A fitted model's guesses for materials that may not exist (not first-principles results)

[ML-r²SCAN] Rh15Mg27Ho5Ba6 (Cmcm, no. 63): ε2 at 0.75 eV excluding the intraband (Drude) term = 51.2
[ML-r²SCAN+rVV10] Pb8Sn7WTe16 (Cm): ε2 at 0.75 eV excluding the intraband (Drude) term = 10.7
[ML-r²SCAN] Pt3Ru2Ir2Fe2 (C2/m, no. 12): ε2 at 0.75 eV excluding the intraband (Drude) term = 115
[ML-r²SCAN] Mg9TiSc2 (P4/mmm, no. 123): ε2 at 0.75 eV excluding the intraband (Drude) term = 52
[ML-r²SCAN+rVV10] Bi2In2Ba2Sb (C2/m, no. 12): ε2 at 0.75 eV excluding the intraband (Drude) term = 20.6
[ML-r²SCAN] AlZn6CuCa2 (R-3m, no. 166): ε2 at 0.75 eV excluding the intraband (Drude) term = 68
[ML-r²SCAN] Au3Pd7TiMg4 (Pmma, no. 51): ε2 at 0.75 eV excluding the intraband (Drude) term = 52
[ML-r²SCAN] Mn7Nb8V2Ir10Rh7 (Pmmm): ε2 at 0.75 eV excluding the intraband (Drude) term = 48.4
[ML-r²SCAN] ZnTiHfC (R3m, no. 160): ε2 at 0.75 eV excluding the intraband (Drude) term = 39.2
[ML-r²SCAN] Ca2AuAl7 (P-4m2): ε2 at 0.75 eV excluding the intraband (Drude) term = 27.6
[ML-r²SCAN] In9Mg2La (P6_3/mmc, no. 194): ε2 at 0.75 eV excluding the intraband (Drude) term = 113
[ML-r²SCAN] ScInSiOsPt4 (C2/m, no. 12): ε2 at 0.75 eV excluding the intraband (Drude) term = 38.8